Neural-network predictions (not calculations):

ML-r²SCAN+rVV10 gives C4H16CoN11O3 (space group C2/c, monoclinic) an effective mass of holes of 10.4 m_e.
ML-DFT-r2SCAN predicts that CaCuO(AsO4) (space group P2_12_12_1, orthorhombic) has an effective mass of holes of 6.3 m_e.
ML-r²SCAN+rVV10 predicts that C16H11N2OP (space group P-1, triclinic) has an effective mass of holes of 9.7 m_e.
ML-r²SCAN+rVV10 gives C10H10Cl6N2O2U (space group P-1, triclinic) an effective mass of holes of 10.9 m_e.
ML-DFT-r2SCAN gives Ta2O3(SeO3)2 (space group P21/c) an effective mass of holes of 5.3 m_e.
ML-DFT-r2SCAN gives cesium calcium tantalum oxide (Cs2CaTa2O7) (space group I4/mmm, tetragonal) an effective mass of holes of 3.6 m_e.
ML-HSE06 with spin-orbit coupling where it matters, averaged at 300 K, over all directions predicts that Cs2Ca2DyYSe6 (space group P2_1/c, monoclinic) has a direction-averaged hole mass from HSE06 of 0.75 m_e.
ML-DFT-r2SCAN predicts that Na2SrSiO4 (space group Pnma, orthorhombic) has an effective mass of holes of 5.1 m_e.
ML-r²SCAN+rVV10 gives barium calcium bismuth phosphide (Ba2CaBiP) (space group P4/mmm, tetragonal) an effective mass of holes of 0.289 m_e.
ML-DFT-r2SCAN predicts that calcium bismuth zirconium sulfide (CaBi2ZrS6) (space group P6_522, hexagonal) has an effective mass of holes of 0.85 m_e.
ML-r²SCAN+rVV10 gives zinc beryllium selenide (Zn2BeSe3) (space group Imm2, orthorhombic) an effective mass of holes of 0.55 m_e.
ML-DFT-r2SCAN gives Ra2MgTe3O12 (space group R-3m, rhombohedral) an effective mass of holes of 3.04 m_e.
ML-r²SCAN+U gives potassium cobalt molybdenum oxide (K4CoMo3O12) (space group P-1, triclinic) an effective mass of holes of 26.5 m_e.
ML-DFT-r2SCAN predicts that LiMoSbO6 (space group P-31c) has an effective mass of holes of 3.5 m_e.
ML-DFT-r2SCAN gives K2Hg3Si3O10 (space group P-1, triclinic) an effective mass of holes of 4.2 m_e.
ML-r²SCAN+rVV10 predicts that C4H10CuIN2 (space group C2/m, monoclinic) has an effective mass of holes of 4.4 m_e.